Every entry in this file is a machine-learned estimate of what the listed functional would return, not a calculated or measured result. Some random noise has been added.

Within the ML-estimated HSE06 approximation, the binding energy (cost of moving the two defects far apart, all species neutral) for the 1NN complex of substitutional Sb with the B-on-Ge substitution in germanium takes the value about 1.0 eV.
The neutral-pair binding energy for a defect pair in SiGe with W on the Ge sublattice next to Ga substituting for Ge, according to ML-estimated HSE06, is 0.2 eV.
Next is the first-neighbour pair formed by Ag substituting for Si and a single Hf atom replacing Si in Si (Fd-3m), where ML-estimated HSE06 puts the neutral-pair binding energy at 1.33 eV.
We report the ML-estimated HSE06 total association energy (energy released when the vacancy and all dopants come together, all species neutral) for a dopant-vacancy complex of composition Mg2ZnV in silicon as 5.56 eV.
Question: For the nearest-neighbour pair of the Nb-on-Ge substitution and an extra O atom between lattice sites in germanium (remark: all defects neutral), what is the defect-defect binding energy in ML-estimated HSE06? Answer: about 2.2 eV.
Question: For the 1NN complex of one Se atom in place of a host Ge atom with Sc at a site normally held by Ge in SiGe, ordered as zinc blende (the real alloy is random), what is the pair binding energy (energy of the isolated neutral defects minus that of the neutral pair) in ML-estimated HSE06? Answer: about 1.56 eV.
Entry for the complex formed when interstitial Au joins a dopant-vacancy complex of composition P4V in Si (Fd-3m): ML-estimated HSE06 interstitial detachment energy (cost of moving the added interstitial far from the cluster, all species neutral) = 4.5 eV.
The entry for an extra O atom between lattice sites attached to a single CV defect in Ge (Fd-3m) records the ML-estimated HSE06 trap binding energy (last interstitial only, all species neutral, positive if trapped) as 1.7 eV.
According to ML-estimated HSE06, the binding energy (separated minus paired, all defects neutral) for an extra W atom between lattice sites as a nearest neighbour of an extra Li atom between lattice sites in SiGe, ordered as zinc blende (the real alloy is random) equals 0.7 eV.
For the Ge monovacancy directly beside O at a site normally held by Si in SiGe, ordered as zinc blende (the real alloy is random), we find the ML-estimated HSE06 pairing energy (isolated neutral defects minus neutral pair, positive if bound) to be 1.4 eV.
The ML-estimated HSE06 number for the trapping energy (energy released when the neutral cluster binds one more neutral interstitial) of a single Ag interstitial held at a complex of one vacancy and two Be on adjoining lattice sites in germanium is about 3.30 eV.
